Machine-learning estimates, not calculations

InSe (0001) [P63/mmc] with a zircon-type TbAsO4 (100) overlayer
functional: estimated r2SCAN+rVV10
work of separation per unit area: 0.27 J/m^2

Cr (110) on top of Sr-ended SrHfO3 (010)
functional: estimated r2SCAN+rVV10
remark: this method failed a lab check: a work of adhesion's change between two substrates
interface separation energy: 1.38 J/m^2

R-3m PtCoO2(01-12) on R-3 CaSnF6(01-12)
functional: estimated r2SCAN+rVV10
remark: this method failed a lab check: work of separation
work of separation per unit area: 0.65 J/m^2

orthorhombic V6Si5 (010) with a NiAs-type RhTe (10-11) overlayer
functional: estimated r2SCAN+rVV10
work of separation per unit area: 3.32 J/m^2

cubic NbRuSb (110) with a pyrochlore Ca2Ta2O7 (110) overlayer
functional: estimated r2SCAN+rVV10
work of separation per unit area: 1.21 J/m^2

monoclinic LaTaO4 (001) with a cubic Ba3SnO (110) overlayer
functional: estimated r2SCAN+rVV10
remark: this method failed a lab check: work of separation
work of separation per unit area: 1.09 J/m^2

fluorite-type HgF2 (110) with a rhombohedral PrAlO3 (11-20) overlayer
functional: estimated r2SCAN+rVV10
work of separation per unit area: 2.89 J/m^2

hexagonal LaSeF (0001) with a rock-salt ThSe (100) overlayer
functional: estimated r2SCAN+rVV10
remark: this method failed a lab check: work of separation
work of separation per unit area: 0.94 J/m^2

rhombohedral BaTiO3 (11-20) with a cubic ZrOS (110) overlayer
functional: estimated r2SCAN+rVV10
work of separation per unit area: 1.49 J/m^2

Rh(001) on HfC(110) (rock salt structure)
functional: estimated r2SCAN+rVV10
remark: this method has passed no lab check, and failed one on pairs that react
interface separation energy: 5.36 J/m^2

Pm-3n W(110) on R-3c AlF3(10-14)
functional: estimated r2SCAN+rVV10
remark: this method failed a lab check: work of separation
work of separation per unit area: 1.11 J/m^2

cubic LuS (100) with a cubic TiRu (111) overlayer
functional: estimated r2SCAN+rVV10
work of separation per unit area: 2.91 J/m^2